Surrogate-model predictions

[ML-estimated r2SCAN+rVV10] Fm-3m Rh(100) on P42/mmc PtS(101) (remark: this method failed a lab check: work of separation): work of separation = 2.78 J/m²
[ML-estimated r2SCAN+rVV10] NbP(101) on top of ZrSiO4(100) (remark: this method failed a lab check: work of separation): work of separation = 1.44 J/m²
[ML-estimated r2SCAN+rVV10] La(001)/spinel-type MgGa2O4(001) interface (remark: this method failed a lab check: a work of adhesion's change between two substrates): work of separation = 1.53 J/m²
[ML-estimated r2SCAN+rVV10] Nb3Al2C(100) on top of SrMg2N2(10-11) (remark: this method failed a lab check: work of separation): work of separation = 1.88 J/m²
[ML-estimated r2SCAN+rVV10] Fm-3m HgPo(100) on P63/mmc Ti2AlN(0001): work of separation = 3.09 J/m²
[ML-estimated r2SCAN+rVV10] TbNiSb(100) on top of Te(10-10): work of separation = 1.3 J/m²
[ML-estimated r2SCAN+rVV10] Hf(0001) on WSi2(110) (molybdenum disilicide structure) (remark: this method has passed no lab check, and failed one on pairs that react): work of separation = 4.53 J/m²
[ML-estimated r2SCAN+rVV10] Ir(110) on top of NaI(100) (remark: this method failed a lab check: work of separation): work of separation = 0.84 J/m²
[ML-estimated r2SCAN+rVV10] NbB(010) on top of TiAl3(112): work of separation = 3.87 J/m²
[ML-estimated r2SCAN+rVV10] CoAl(110)/bixbyite-type Sc2O3(110) interface (remark: this method failed a lab check: a work of adhesion's change between two substrates): work of separation = 1.16 J/m²
[ML-estimated r2SCAN+rVV10] NbB(111) on top of La2SiO5(010) (remark: this method failed a lab check: work of separation): work of separation = 1.53 J/m²
[ML-estimated r2SCAN+rVV10] CuZn(110)/K-ended cubic perovskite-type KMgF3(001) interface (remark: this method failed a lab check: a work of adhesion's change between two substrates): work of separation = 0.28 J/m²